Estimates, from a fitted model

# ML-estimated direct gap [electronvolts]; ML-estimated static dielectric constant
Pb0.9Mg0.1In6Te10 (P3221, No. 154) | 1.13 16.7
YEr3S6 | 2.24 16.2
TaAg3Se4 | 2.59 5.7
Nd0.0003Si0.0257O0.966Sn0.008 | 3.01 4.63
Gd3SbO7 | 4.79 21.9
Cu0.41Ag0.59I (F-43m, No. 216) | 2.44 6.6
Cs2Ga0.5B1.5S5 | 3.57 6.6